Estimated by a model fitted to DFT

compound, functional, remark, interface separation energy [J/m^2]
Rh(001) on Si-ended W5Si3(110) (W5Si3 structure), estimated r²SCAN+rVV10, "this method has passed no lab check, and failed one on pairs that react", 4.9